Machine-learning estimates, not calculations

Compound  Symmetry  System  Functional  Remark  Result
2H-WS2  P63/mmc  Be on W's site next to C on S's site  ML-HSE06 hybrid DFT  -  binding energy for neutral defects (positive = bound) 0.98 eV
alpha-quartz silicon dioxide  #154  Lu(Si)–C(Si) pair  ML-HSE06 hybrid DFT  -  binding energy for neutral defects (positive = bound) 1.45 eV
tetragonal stannous oxide  -  interstitial platinum (Pt(i)) diffusion, +2 charge state  ML-HSE06 hybrid DFT  -  migration barrier 1.16 eV
4H-silicon carbide  #186  Mg(Si)–B(C) pair  estimated HSE06 hybrid DFT  -  binding energy for (B(C)-Mg(Si))[+2] from B(C)[+1] + Mg(Si)[+1] (positive = bound) 1.53 eV
cubic calcium fluoride  #225  F(i)–N(F) pair  ML-estimated HSE06 hybrid DFT  shallow levels aren't counted  (-1/-2) charge transition level above the VBM 5.03 eV
zinc(II) oxide  -  Fe(i)–Hf(Zn) pair  estimated HSE06 hybrid DFT  -  binding energy for (Hf(Zn)-Fe(i))[+3] from Hf(Zn)[+2] + Fe(i)[+1] (positive = bound) -1.08 eV
gallium(III) arsenide  -  vanadium interstitial defect next to a gallium vacancy defect  surrogate HSE06 hybrid DFT  shallow levels aren't counted  (0/-1) charge transition level above the VBM 0.34 eV
indium(III) phosphide  -  interstitial nitrogen (N(i)) diffusion, -3 charge state  surrogate r2SCAN meta-GGA  -  migration barrier 1.61 eV
wurtzite GaN  P63mc  Sc on Ga's site next to Y on Ga's site  estimated HSE06 hybrid DFT  -  binding energy for (Sc(Ga)-Y(Ga))[0] from Sc(Ga)[0] + Y(Ga)[0] (positive = bound) 0 eV
gallium antimonide  -  Si(Sb)–S(Sb) pair  ML-HSE06 hybrid DFT  -  binding energy for neutral defects (positive = bound) 0.94 eV
tetragonal SrTiO3  I4/mcm  Se on O's site next to a vacancy of O  ML-HSE06 hybrid DFT  -  binding energy for (Se(O)-v(O))[+4] from Se(O)[+2] + v(O)[+2] (positive = bound) 0.29 eV
anatase titania  -  interstitial vanadium diffusion, +2 charge state  ML-HSE06 hybrid DFT  -  migration barrier 1.27 eV
zircon-type ZrSiO4  -  interstitial calcium (Ca(i)) diffusion, +2 charge state  ML-estimated HSE06 hybrid DFT  -  migration barrier 0.27 eV
monoclinic hafnia  -  W(Hf)–Ta(Hf) pair  ML-predicted HSE06 hybrid DFT  -  binding energy for (Ta(Hf)-W(Hf))[-2] from Ta(Hf)[-1] + W(Hf)[-1] (positive = bound) 0.01 eV
2H-WSe2  P63/mmc  Nb on W's site next to Ti on W's site  surrogate HSE06 hybrid DFT  -  binding energy for (Nb(W)-Ti(W))[-3] from Nb(W)[-1] + Ti(W)[-2] (positive = bound) -1.05 eV
h-boron nitride  -  F(i)–Ag(B) pair  ML-estimated HSE06 hybrid DFT  -  binding energy for neutral defects (positive = bound) 2.6 eV
gallium(III) phosphide  -  vanadium interstitial defect next to an iodine-for-phosphorus substitution  ML-HSE06 hybrid DFT  -  binding energy for (I(P)-vanadium(i))[0] from I(P)[0] + vanadium(i)[0] (positive = bound) 0.55 eV
bixbyite indium(III) oxide  #206  Te(O)–C(O) pair  ML-predicted HSE06 hybrid DFT  shallow levels aren't counted  (+4/+2) charge transition level above the VBM 2.06 eV
monoclinic ordered Hf0.5Zr0.5O2  #7  La(Hf)–K(Zr) pair, chemically ordered alloy  ML-HSE06 hybrid DFT  -  binding energy for (K(Zr)-La(Hf))[0] from K(Zr)[+1] + La(Hf)[-1] (positive = bound) 0.41 eV
zinc-blende CdTe  F-43m  interstitial H next to interstitial K  ML-predicted HSE06 hybrid DFT  shallow levels aren't counted  (+2/0) charge transition level above the VBM 0.95 eV
zinc blende Si0.5Ge0.5  #216  v(Ge)–H(Ge) pair, chemically ordered alloy  surrogate HSE06 hybrid DFT  -  binding energy for (H(Ge)-v(Ge))[0] from H(Ge)[-1] + v(Ge)[0] + h⁺ (positive = bound) 0.92 eV
cubic carbon  #227  N(i)–Cr(C) pair  ML-predicted HSE06 hybrid DFT  -  binding energy for (Cr(C)-N(i))[+1] from Cr(C)[+1] + N(i)[0] (positive = bound) 3.04 eV
magnesia  -  Be(i)–I(O) pair  ML-HSE06 hybrid DFT  shallow levels aren't counted  (+3/+1) charge transition level above the VBM 4.77 eV
monoclinic ZrO2  P21/c  S on O's site next to Si on Zr's site  ML-estimated HSE06 hybrid DFT  shallow levels aren't counted  (+4/+2) charge transition level above the VBM 1.81 eV
theta-aluminum oxide  -  Cl(i)–Ca(Al) pair  surrogate HSE06 hybrid DFT  -  binding energy for (Ca(Al)-Cl(i))[+1] from Ca(Al)[0] + Cl(i)[+1] (positive = bound) 1.05 eV
rutile SnO2  P42/mnm  Ca on Sn's site next to Ta on Sn's site  ML-predicted HSE06 hybrid DFT  -  binding energy for EF = Ev + Eg/2 (positive = bound) 1.3 eV
2H-MoS2  P63/mmc  Si on S's site next to Ti on Mo's site  estimated HSE06 hybrid DFT  -  binding energy for (Si(S)-Ti(Mo))[-1] from Si(S)[0] + Ti(Mo)[-1] (positive = bound) 0.37 eV
rock salt titanium monocarbide  -  vacancy-assisted diffusion of substitutional vanadium on titanium sites  ML-r2SCAN meta-GGA  -  migration barrier 5.17 eV
monoclinic IGZO  #10  Sb(Zn)–Na(In) pair, chemically ordered alloy  ML-predicted HSE06 hybrid DFT  -  binding energy for (Na(In)-Sb(Zn))[+1] from Na(In)[-2] + Sb(Zn)[+3] (positive = bound) 1.95 eV
β-gallium(III) oxide  #12  Ga(i)–B(Ga) pair  ML-predicted HSE06 hybrid DFT  shallow levels aren't counted  (+3/+1) charge transition level above the VBM 3.38 eV
aluminum nitride  -  Mg(Al)–Fe(Al) pair  ML-predicted HSE06 hybrid DFT  shallow levels aren't counted  (+1/0) charge transition level above the VBM 0.17 eV
alpha-quartz germania  -  Y(Ge)–C(O) pair  ML-estimated HSE06 hybrid DFT  -  binding energy for (C(O)-Y(Ge))[+4] from C(O)[+3] + Y(Ge)[+1] (positive = bound) 3.89 eV